Rough figures, taken from calculations and perturbed at random.

Evaluating the (3−/−) thermodynamic transition level above the valence band edge for a pair made of a beryllium vacancy defect and a hydrogen interstitial in bromellite (beryllium oxide) with approximate r²SCAN gives 7.07 eV.
Approximate r²SCAN predicts the lowest energy found at a separation of 4.37 Å relative to the nearest-neighbor pair (charge state -1) for a pair made of carbon incorporated on the nitrogen sublattice and gallium incorporated on the aluminum sublattice in 2H-aluminum nitride to be 0.3 eV.
For the maximum saddle-point energy of jumps in which the solute moves of migration of the Ag_Au–v_Au pair in fcc gold, approximate r²SCAN yields about 0.94 eV.
Within the approximate r²SCAN approximation, the lowest energy found at a separation of 4.34 Å relative to the nearest-neighbor pair (charge state 0) for a pair made of silicon incorporated on the gallium sublattice and zinc incorporated on the gallium sublattice in β-gallium oxide takes the value 0.2 eV.
For diffusion of interstitial lithium in bulk 2H-molybdenum disulfide (q = +1), the migration barrier in the (0 0 1) plane expected from approximate HSE06 is about 0.55 eV.
When monolayer h-BN on Td-MoTe2 is treated with approximate r2SCAN+rVV10, the rigid work of separation is about 0.2 J m⁻².
The approximate r²SCAN value of the E(solute at interface) − E(solute in bulk InP) for Al- or In-site Zn at the In0.5Al0.5As-on-InP(001) interface (incorporated dose: 0.72x10^14 at/cm2) is about -0.09 eV.
For Si on Hf's site next to a vacancy of O in HfZrO4 (Pc, an ordered alloy), the Eb (> 0 is attractive) for Si_Hf^{0} + v_O^{2+} -> (Si_Hf-v_O)^{2+} expected from approximate HSE06 is about 1.37 eV.
Based on approximate HSE06 + SOC, the CBO (Al0.8125Ga0.1875As relative to In0.1875Ga0.8125As0.75P0.25) for the In0.1875Ga0.8125As0.75P0.25–Ga0.1875Al0.8125As heterointerface, pseudomorphic on GaAs(001) is estimated at about 0.12 eV.
System: the Ti2AlC–Ga2AsP(001) interface (remark: this method failed a lab check: a barrier's change between two contacts on one III–V crystal; this method failed a lab check: a barrier's change between two nitrides or other such compounds on Si or Ge); functional: approximate r2SCAN with HSE06 band edges; Schottky barrier height for holes: 0.83 eV.
